Output of a DFT surrogate for possibly hypothetical materials:

We ran ML-PBEsol with spin–orbit coupling on Sb4As2Te3 [P3m1, #156] and found that its bulk resistivity at room temperature is 69 uOhm cm.